Rh2Mg4Ca(112) in C2/m, #12 | an ML model of the study of adsorption in HSE06+D4 (starting from r2SCAN+rVV10's structures) | hydrogen adsorption energy E_ads at the HSE06-D4 level: -0.7 eV
LaMgGa4 in Cmcm, (112) surface | ML-RPBE | DFT-RPBE adsorption energy E_ads of N: -0.3 eV
Ag3Co(100) in Pm-3m, #221 | ML-RPBE | DFT-RPBE adsorption energy E_ads of O: 1.0 eV
InZr16Sb(211) in I4/mmm, #139 | ML-BEEF-vdW, on RPBE's structures | BEEF-vdW sulfur adsorption energy E_ads: -3.7 eV
FeRe4Si(0001) in R-3m, #166 | ML-RPBE | DFT-RPBE adsorption energy E_ads of H: -0.4 eV
Sc3As(110) in P42/n, #86 | ML-RPBE | DFT-RPBE adsorption energy E_ads of H: -1.0 eV
AlGaBa3Si2(010) in Imm2, #44 | ML-r2SCAN meta-GGA | E_ads(O) from r2SCAN: -1.6 eV
AlCuNi2(112) in I4/mmm, #139 | ML-RPBE | DFT-RPBE adsorption energy E_ads of N: 0.3 eV
Li4CrCo4Ge4W3 in C2/m, (010) surface | ML-RPBE | DFT-RPBE adsorption energy E_ads of S: -2.5 eV
AlNb2HfN(112) in Cmcm, #63 | ML-RPBE | DFT-RPBE CO adsorption energy: -2.4 eV
Zn6Ti2ScN6(0001) in P-3m1, #164 | ML-r2SCAN meta-GGA | E_ads(O) from r2SCAN: -0.2 eV
fluorite-type In2Au(110) | ML-RPBE | DFT-RPBE COOH adsorption energy: 0.1 eV
Mn26Li2GeTe51(010) in P1, #1 | an ML model of the study of adsorption in HSE06+D4 (starting from r2SCAN+rVV10's structures) | E_ads of CO (HSE06+D4): -0.5 eV
MnMgGe(001) in Pnma, #62 | an ML model of the study of adsorption in HSE06 (starting from r2SCAN's structures) | HSE06-calculated sulfur adsorption energy ΔE_S: -1.9 eV
Sc5GeTe4(0001) in R-3m, #166 | ML-RPBE | DFT-RPBE adsorption energy E_ads of Cl: -2.2 eV
PtIrTi6(111) in Pm-3, #200 | an ML model of the study of adsorption in HSE06 (starting from r2SCAN's structures) | HSE06-calculated sulfur adsorption energy ΔE_S: -3.7 eV
AuAgS2(11-2) in C2/m, #12 | ML-r2SCAN meta-GGA | E_ads(H) from r2SCAN: -0.1 eV
Fe5SiB2(103) in I4/mcm, #140 | an ML model of the study of adsorption in HSE06 (starting from r2SCAN's structures) | HSE06 adsorption energy of NH3: -1.1 eV
Nb5CoSn3 in P63/mcm, (10-10) surface | ML-RPBE | DFT-RPBE adsorption energy E_ads of H: -0.8 eV
Y8NTe4Se3 in P4/nmm, (100) surface | ML-RPBE | DFT-RPBE adsorption energy E_ads of H: -0.6 eV
Sn3Cd6Ni17(0001) in P-3, #147 | ML-RPBE | DFT-RPBE CO adsorption energy: -0.5 eV
NbCuPr(10-11) in P-6m2, #187 | an ML model of the study of adsorption in HSE06 (starting from r2SCAN's structures) | HSE06 adsorption energy of OH: -2.1 eV
W2BiLiO8(110) in P-1, #2 | an ML model of the study of adsorption in HSE06 (starting from r2SCAN's structures) | HSE06 adsorption energy of NH3: -0.9 eV
HfMoN2 in P4/mmm, (100) surface | ML-r2SCAN meta-GGA | r2SCAN E_ad(OOH): 2.1 eV
Ir3Y2Ge4(111) in Cmce, #64 | an ML model of the study of adsorption in HSE06 (starting from r2SCAN's structures) | HSE06-calculated oxygen adsorption energy ΔE_O: -0.6 eV
GaTeP2O7 in P21/c, (100) surface | ML-RPBE | DFT-RPBE adsorption energy E_ads of H: 0.0 eV
Na12Zr2In3TcGe12Ir10 in Pm, (010) surface | ML-r2SCAN meta-GGA | r2SCAN E_ad(CO): -1.6 eV
Bi3RhO7 in Cmcm, (011) surface | ML-RPBE | DFT-RPBE adsorption energy E_ads of Cl: -0.2 eV
MgSc2S(010) in Cm, #8 | ML-RPBE | DFT-RPBE NH adsorption energy: -1.8 eV
CuMg8As6(2-1-14) in P31m, #157 | ML-r2SCAN meta-GGA | r2SCAN E_ad(H2O): -0.8 eV
MoSi(311) in Pmma, #51 | ML-r2SCAN meta-GGA | r2SCAN E_ad(NH2): -0.8 eV
Sc2In6Te5Pb11O38(001) in Pmm2, #25 | an ML model of the study of adsorption in HSE06 (starting from r2SCAN's structures) | HSE06-calculated oxygen adsorption energy ΔE_O: 3.1 eV